At the ML-DFT-r2SCAN level, TmAl$_3$C$_3$ (P6$_3$/mmc, no. 194) shows a κ$_L$ (avg., isotopically pure, 300 K, r2SCAN-BTE) of 10.6 W m⁻¹ K⁻¹.
According to ML-DFT-r2SCAN, NaAuO$_2$ (P6$_3$/m, no. 176) (temperature: 300) has a κ$_L$ (avg., isotopically pure, 300 K, r2SCAN-BTE) of 6.8 W m⁻¹ K⁻¹.
According to ML-DFT-r2SCAN, Ca$_2$Pt$_2$GaGe$_3$ (Cm, no. 8) has an enthalpy of formation of -0.77 eV/atom.
According to ML-DFT-HSE06, Si vacancy in Zn2SiW2Se8 (I-4) (remark: further charges may be stable) has a (1-/0) level relative to the valence band maximum of 0.78 eV.
According to ML-DFT-r2SCAN, Mo2GeSi (P-6m2) has an enthalpy of formation of -0.15 eV/atom.
At the ML-DFT-r2SCAN level, CaP2 (I41md) shows an effective mass of electrons of 0.62 mₑ.
According to ML-r2SCAN+rVV10, a film of RbLaO$_2$(10$\bar{1}$1) (R$\bar{3}$m) on Pr$_2$O$_2$S(0001) (P$\bar{3}$m1), lattice match 2 (remark: this method failed a lab check) has a work of interfacial separation of 0.67 J/m^2.
At the ML-r2SCAN+rVV10 with HSE06 band edges level, IrSi(101) (Pnma) on an InSe(0001) (P$\bar{6}$m2) substrate (remark: this method failed a lab check) shows an n-type Schottky barrier of 0.04 eV.
According to ML-r2SCANh, SrMoO$_4$ (I4$_1$/a, no. 88) has an optical dielectric constant of 3.38.
According to ML-r2SCAN+rVV10, a film of LaRu$_2$(111) (Fd$\bar{3}$m) on K$_2$Te(111) (Fm$\bar{3}$m) (remark: this method failed a lab check) has a work of interfacial separation of 0.76 J/m^2.
At the ML-r2SCAN+rVV10 level, melt-quenched amorphous Sn$_{28}$Si$_{5.3}$O$_{66.7}$ (remark: a learned potential made the glass) shows a gravimetric density of 5.87 g/cm3.
At the ML-r2SCAN+rVV10 with HSE06 band edges level, P-3m1 ZrTe2(0001) on P3121 GeO2(10-11) (remark: this method failed a lab check) shows an n-type Schottky barrier of 1.14 eV.
According to ML-r2SCAN+rVV10, YAlSiTe (P$\bar{3}$m1, no. 164) has a bulk modulus K of 37.4 GPa.
According to ML-r2SCAN+rVV10 with HSE06 band edges, CuZn(110)/NaCl(110) has an n-type Schottky barrier of 2.98 eV.
According to an ML model of a dielectric-dependent hybrid + SOC, PbHf0.25Sn0.75O3/Ba0.5Sr0.5Zr0.75Sn0.25O3 on SrHf0.75Ti0.25O3(001) (remark: this method failed a lab check) has a conduction-band offset (Ba$_{0.5}$Sr$_{0.5}$Zr$_{0.75}$Sn$_{0.25}$O$_3$ minus PbHf$_{0.25}$Sn$_{0.75}$O$_3$) of 1.63 eV.
According to ML-DFT-r2SCAN, OsBeGe (I4mm) has an optical dielectric constant of 17.3.
At the ML-r2SCAN+rVV10 with HSE06 band edges level, monolayer MoSSe (S side down) on Sn(101) (remark: this method failed a lab check) shows an n-type Schottky barrier of 0.38 eV.
At the ML-DFT-r2SCAN level, TlRuW$_4$O$_{14}$ (P3, no. 143) shows a shear modulus of elasticity of 48.6 GPa.
At the ML-r2SCAN+rVV10 with HSE06 band edges level, a Zn(0001) contact to Bi$_2$Se$_3$ monolayer (remark: this method failed a lab check) shows an n-type Schottky barrier of -0.78 eV.
At the ML-DFT-r2SCAN level, a neutral vacant O site in Na$_2$Al$_2$Cu$_3$SiO$_9$ (P2$_1$/c, no. 14) (O-rich) shows a ΔE$_f$ of 3.78 eV.
At the ML-DFT-HSE06 level, Ni2Mn3S8 (Pca21) shows a predicted E$_{gap}$ of 0.20 eV.
At the ML-DFT-r2SCAN level, MnBrF (P2$_1$, no. 4) shows a predicted E$_{gap}$ of 3.09 eV.
According to ML-DFT-r2SCAN, Ti3SnC4 (Pm-3m) has a bulk modulus K of 239 GPa.
At the ML-r2SCAN+rVV10 level, amorphous La44Si30Hf26 oxynitride with 48% N (remark: a learned potential made the glass) shows a gravimetric density of 6.39 g/cm3.
At the ML-r2SCAN+rVV10 level, C$_{10}$H$_{12}$BrN$_5$O$_3$ (P2$_1$, no. 4) shows a predicted E$_{gap}$ of 3.20 eV.
According to ML-r2SCAN+rVV10, a ZnBeS$_2$(100) slab (Pna2$_1$, no. 33) has a valence band maximum below the vacuum level of 6.62 eV.
According to ML-DFT-r2SCAN, Cr$_5$GeBi (I4/mmm, no. 139) has a bulk modulus K of 70 GPa.
At the ML-DFT-PBEsol level, a Mg$_2$AuZn(110) slab (Cmcm, no. 63) shows a surface energy of 0.91 J/m^2.
At the ML model of the study of adsorption in HSE06+D4 (starting from r2SCAN's structures) level, a CaZrAs$_2$(10$\bar{1}$4) slab (R$\bar{3}$m, no. 166) shows a S adsorption energy (HSE06+D4) of -0.65 eV.
According to ML-DFT-HSE06, Ba$_{11}$As$_4$Se$_5$ (Cc, no. 9) has an optical dielectric constant of 6.44.
According to ML-DFT-r2SCAN, a Ba$_3$Sn$_2$S$_6$(11$\bar{2}$0) slab (R$\bar{3}$c, no. 167) has a surface energy of 0.38 J/m^2.
According to ML-r2SCAN+rVV10, a film of Hf(10$\bar{1}$0) (P6$_3$/mmc) on ZnGa$_2$O$_4$(100) (Fd$\bar{3}$m), lattice match 2 (remark: this method failed a lab check) has a work of interfacial separation of 4.62 J/m^2.